Formula & Space group & Case & Method & Remark & Result \\
\hline
ordered Hf0.75Ti0.25 & P-6m2 & - & ML-DFT-r2SCAN & - & plasma frequency 3.52 eV \\
(SrO)0.42(SiO2)0.38(ZrO2)0.2 glass & - & - & ML-DFT-r2SCAN & a learned potential made the glass & static dielectric constant 11.2 \\
HfNbSb2Te5V & Cm & - & ML-r2SCAN+rVV10 & - & shear modulus 43.3 GPa \\
V in hcp Co at 500 K & - & - & ML-DFT-r2SCAN & - & free energy of segregation to grain boundaries -0.17 eV \\
FeK4Te3 & Cmc2_1 & V_Te^0, Te-rich & ML-r2SCAN+rVV10 & - & formation energy 3.61 eV \\
SrP(10-10)/c-BN(110) heterostructure & - & - & ML-r2SCAN+rVV10 with HSE06 band edges & - & valence offset (film less substrate) 2.83 eV \\
AlN(0001)/Cr3B4 interface & - & - & ML-DFT-r2SCAN & - & interface energy 2.86 J/m² \\
I4/mmm NbPd3(101) on P-3m1 TiSe2(0001) & - & - & ML-r2SCAN+rVV10 & this method failed a lab check & work of separation 2.06 J/m² \\
F8LiPbW & I-4 & - & ML-r2SCAN+U and HSE06 & - & static dielectric constant 14.7 \\
monolayer α-In2Se3 (octahedral In down) contacted by HfSiS & - & - & ML-r2SCAN+rVV10 with HSE06 band edges & this method failed a lab check & electron barrier -0.21 eV \\
GaN3Sc2 & C2/c & - & ML-DFT-HSE06 & - & electronic permittivity 7.47 \\
Ga2MgRuSr & P4/mmm & V_Sr^0, Sr-rich & ML-DFT-r2SCAN & - & formation energy 2.61 eV \\